Estimates for ideal, clean interfaces

We ran ML-r2SCAN+rVV10 on the tetragonal ZrO2(001)/triclinic Mg2V2O7(010) interface and found that its ideal work of separation (W_sep) is 1.6 J/m^2.